Predictions of a model fitted to DFT for known or invented materials.

Within ML-r2SCAN meta-GGA, SrNiPtGa<sub>2</sub> intermetallic [P4/nmm] is found to have an interband ε<sub>2</sub> averaged over 800–2500 nm of 40.1.
Ag2MnThTe4 [I-42m] was studied in ML-r2SCAN+rVV10, where its m<sub>e</sub>* (∥ ab) equals 1.46 m₀.